- Ga2Hg5B3Se5S5 in Cc: ML-r²SCANh low-frequency dielectric constant 14.4
- Mn$_{4}$Cu$_{8}$Ge$_{7}$O$_{24}$ in #10: ML-HSE06 predicted band gap 1.97 eV
- ruthenium niobium oxide (RuNb$_{2}$O$_{6}$) in #139: ML-PBEsol resistivity ρ at 300 K 40.6 micro-ohm cm
- a-Mo–Ti–N (85 at.% Mo, 11 at.% Ti and 4 at.% N): ML-r2SCAN (remark: a learned potential made the glass) ρ 9.26 g cm⁻³